According to ML-r²SCAN, Br2AuZn6 (C2/m) has an interband ε2 (0.75 eV) of 20.0. At the ML-r²SCAN level, Ti2Ir5P (Pbam) shows an interband ε2 (0.75 eV) of 28.7. At the ML-r²SCAN level, Co8VTiP4 (P2/c) shows an interband ε2 (0.75 eV) of 40.0. According to ML-r²SCAN, Ni9PPt2Rh (Amm2) has an interband ε2 (0.75 eV) of 73. At the ML-r²SCAN level, AuBa6Sr2 (Fm-3m) shows an interband ε2 (0.75 eV) of 34.3. According to ML-r²SCAN, Y2AlIn2Ge (I-4m2) has an interband ε2 (0.75 eV) of 41.9. At the ML-r²SCAN level, Ga8Ag3 (C2/m) shows an interband ε2 (0.75 eV) of 98. At the ML-r²SCAN level, La4YZr2Si2Rh4 (Cmc21) shows an interband ε2 (0.75 eV) of 43.0. At the ML-r²SCAN level, Al2IrMg (Cmm2) shows an interband ε2 (0.75 eV) of 40.4. According to ML-r²SCAN, CuNiSr6 (P-31c) has an interband ε2 (0.75 eV) of 41.4. According to ML-r²SCAN, chromium diselenide (CrSe2) (Pa-3) has an interband ε2 (0.75 eV) of 15.6. At the ML-r²SCAN level, Ir2Mo2Ga9Ta12Sr3 (P21) shows an interband ε2 (0.75 eV) of 38.4.